Machine-learning estimates for real and hypothetical materials.

Ba2MnFeNi2P4 (P4, tetragonal) by ML-DFT-r2SCAN -> absorptive part ε2 of the complex permittivity for 633 nm light 12
VCrCo4Sb3As3 (Pmmm) by ML-DFT-r2SCAN -> absorptive part ε2 of the complex permittivity for 633 nm light 20
La4RhCa (F-43m) by ML-DFT-r2SCAN -> absorptive part ε2 of the complex permittivity for 633 nm light 18
HfSnS (P4/nmm) by ML-r2SCAN+rVV10 -> absorptive part ε2 of the complex permittivity for 633 nm light 16
MgAu6Ge (I4/mmm, tetragonal) by ML-DFT-r2SCAN -> absorptive part ε2 of the complex permittivity for 633 nm light 16
Sn4As2P (I-42m, tetragonal) by ML-r2SCAN+rVV10 -> absorptive part ε2 of the complex permittivity for 633 nm light 17
Y4CN (Imma, orthorhombic) by ML-DFT-r2SCAN -> absorptive part ε2 of the complex permittivity for 633 nm light 9
Sr2Ca4Mg3CoPt2 (P4/mmm, tetragonal) by ML-DFT-r2SCAN -> absorptive part ε2 of the complex permittivity for 633 nm light 11
BaTaGa6Cu2Sn2 (Fm-3m, cubic) by ML-DFT-r2SCAN -> absorptive part ε2 of the complex permittivity for 633 nm light 30
YMgHfPt (P4/mnc, tetragonal) by ML-DFT-r2SCAN -> absorptive part ε2 of the complex permittivity for 633 nm light 19
Y2NbPt3Ge4 (P-4m2, tetragonal) by ML-DFT-r2SCAN -> absorptive part ε2 of the complex permittivity for 633 nm light 22
Hf7Ti2MoRu4 (F-43m, cubic) by ML-DFT-r2SCAN -> absorptive part ε2 of the complex permittivity for 633 nm light 25